ML estimates (not first-principles results).

[ML-HSE06 hybrid DFT] BaCa₂Po₃ (Immm): estimated minimum vertical gap between the valence and conduction bands = 2.3 eV
[ML-r2SCAN meta-GGA] Ba₄La₆MgPb (R3̄): maximum Drude plasma frequency = 1.5 eV
[ML-r2SCAN meta-GGA] Mg6CoSn2 (P-62m): formation energy E_f calculated with spin–orbit coupling (SOC) = 0.0 eV per atom
[ML-r2SCAN + spin-orbit coupling] Au₂As₃Cl₂F₁₉ (Pmn2₁): r2SCAN gap with SOC = 2.1 eV
[ML-HSE06 hybrid DFT] PbCdBr4 (I41/a): double refraction = 0.04
[ML-r2SCAN meta-GGA] GdCo₃Ni₂ (Amm2): bulk modulus (K) = 139 GPa
[ML-r2SCAN + spin-orbit coupling] Li2Ba4Mg3As6 (Cmcm): spin splitting ΔE_VB = 0.0 meV
[ML-r2SCAN meta-GGA] Sr₂FeIn (P4/mmm): interband part of Im ε(ω) at a photon energy of 1.5 eV = 16